Machine-learned estimates follow: all values approximate what the named method would give, and none is a calculation or measurement. Some random noise has been added.

According to ML-predicted r2SCAN, the segregation energy (minimum dopant energy over interface sites minus its energy within the semiconductor) for Bi on the Ge sublattice at the junction of Ni2Ge (Co2Si type) and Ge(001) (remark: an idealized interface) equals -1.2 eV.
The ML-predicted r2SCAN number for the segregation energy (minimum dopant energy over interface sites minus its energy within the semiconductor) of substitutional Ga on the Si site sitting between the amorphous Al2Mg2O5 film and the Si(001) surface (remark: an idealized interface; a learned potential made the glass) is 0.2 eV.
In the case of a pair of adjacent defects in zinc-blende ZnS comprising the Cu interstitial and substitutional Cd on the Zn site, the binding energy (energy released when two neutral defects form a neutral pair) from ML-predicted HSE06 is 0.9 eV.
Our ML-predicted HSE06 estimate of the neutral complex binding energy for the nearest-neighbour pair of the Cl_i defect and the Fe_Si substitutional defect in silicon is about 1.4 eV.
What does ML-predicted r2SCAN+rVV10 give for the relaxed work of separation (cost per unit area of detaching the film, with the impurity on the more favourable face) of Ta-ended TaN(0001) (tungsten carbide structure) covered first with an amount of Mn equivalent to 0.92 ML and then with Nb(110) (remark: this method has passed no lab check, and failed one on pairs that react)? 4.6 J/m2.
According to ML-predicted r2SCAN, the relaxed interfacial work of separation for a layer of Ru(0001) on a substrate of Al2SiO5(001) (andalusite structure) with N at 13.9 atoms per nm² sandwiched between them (remark: not checked against measurements) equals about 0.49 J/m2.
ML-predicted HSE06 neutral-state binding energy for the nearest-neighbour pair of one Ba atom in place of a host Ge atom and a single Au atom replacing Ge in SiGe, ordered as zinc blende (the real alloy is random): about 1.29 eV.
We report the ML-predicted HSE06 defect-pair binding energy (all species neutral, positive for attraction) for the nearest-neighbour pair of a substitutional Pd atom and a single W interstitial in germanium as about 2.0 eV.
ML-predicted r2SCAN puts the dopant segregation energy (positive if the dopant prefers the semiconductor interior to every interface site) for substitutional Be on the Ge site at an interface site in the Mo3Ge/Ge(111) stack (remark: an idealized interface) at -1.7 eV.
Going by ML-predicted r2SCAN, the relaxed adhesion energy (work per area to split the interface, minimized over which surface keeps the impurity) for Ag(001) deposited over an amount of B equivalent to 1 ML on V-ended cubic perovskite-type SrVO3(001) (remark: not checked against measurements) should be 1.6 J/m2.
